To the reader: each result here is what a machine-learned model estimates the named functional would give, not a calculation or measurement. Some random noise has been added.

In ML-predicted r2SCAN, the relaxed separation work (lower of the values for leaving the impurity on the film or on the substrate) associated with the CuPd(110)/fluorite-type PbF2(111) interface after the addition of B at a coverage of 0.55 ML (remark: not checked against measurements) is about 0.30 J/m2.
Evaluating the work of adhesion (energy per area to part the interface into relaxed surfaces, leaving the impurity where the energy is lower) for the Rh(111)/monazite-type LaPO4(010) junction incorporating 10.4 H atoms per square nanometre (remark: this method failed a lab check: a work of adhesion's change between two substrates) with ML-predicted r2SCAN+rVV10 gives 0.6 J/m2.
Checked the ML-predicted r2SCAN+rVV10 relaxed work of adhesion for Ag(111) bonded to W5Si3-type Mo5Si3(101) with 3.8e14 O atoms per square centimetre in between (remark: this method has passed no lab check, and failed one on pairs that react) and got about 1.7 J/m².
Note that the ML-predicted r2SCAN+rVV10 impurity-modified work of separation for the Rh(001)-on-PdCoO2(01-12) (delafossite structure) interface carrying 4.6 C atoms per square nanometre (remark: this method has passed no lab check, and failed one on pairs that react) is 1.89 J/m2.
Checked the ML-predicted r2SCAN+rVV10 work of separation for the Cu(001)-on-TiSi-ended Ti5Si3(10-11) (Mn5Si3 structure) interface carrying B at a dose of 1.1e15 cm^-2 (remark: this method has passed no lab check, and failed one on pairs that react) and got about 2.9 J/m2.
The table lists the ML-predicted r2SCAN relaxed work of adhesion for the Nb(110)/Ti-ended Ti5Si3(0001) (Mn5Si3 structure) stack with S at a dose of 2.8e14 cm^-2 between the layers (remark: not checked against measurements) as 2.53 J/m2.
According to ML-predicted r2SCAN+rVV10, the interfacial work of separation for the Au(111)/Ta3N5(011) (pseudobrookite structure) stack with an amount of F equivalent to 0.93 ML between the layers (remark: this method failed its lab check) equals 0.6 J/m2.
System: a layer of In(101) on a substrate of Ti-ended Ti5Si3(0001) (Mn5Si3 structure) with a sheet density of 6.3e14 C atoms per cm² sandwiched between them (remark: not checked against measurements); functional: ML-predicted r2SCAN; impurity-modified work of separation: about 1.30 J/m2.
Next is a layer of Au(111) on a substrate of O-ended delafossite-type PtCoO2(0001) with a sheet density of 8.3e14 B atoms per cm² sandwiched between them (remark: not checked against measurements), where ML-predicted r2SCAN puts the work of separation (relaxed separated slabs minus the joined interface, per unit area, with the impurity on its preferred side) at 1.10 J/m2.
[ML-predicted r2SCAN] The relaxed work of adhesion for In(101) on MgF2(110) (rutile structure) with 2.0 atoms of S per square nanometre between them (remark: not checked against measurements) is 0.2 J/m2.
The ML-predicted r2SCAN+rVV10 relaxed separation work (lower of the values for leaving the impurity on the film or on the substrate) for Sn(100) deposited over a sheet density of 7.8e14 H atoms per cm² on ZrO2(210) (polar orthorhombic hafnia structure) (remark: this method failed a lab check: a work of adhesion's change between two substrates) is 0.37 J/m².
